Machine-learning estimates, not calculations

According to surrogate r2SCAN+rVV10, P6/mmm ScB2(0001) on R-3c Al2O3(0001) (remark: this method failed a lab check: work of separation) has a work of separation W_sep of 1.96 J/m².

At the surrogate r2SCAN+rVV10 level, P-421m BaS3(100) on P3121 Se(10-10) shows a work of separation W_sep of 0.32 J/m².

According to surrogate r2SCAN+rVV10, Ta2B(001)/Ni3S2(10-11) has a work of separation W_sep of 3.72 J/m².

According to surrogate r2SCAN+rVV10, Pnnm CaBr2(010) on P63mc KSnAs(10-10) has a work of separation W_sep of 0.36 J/m².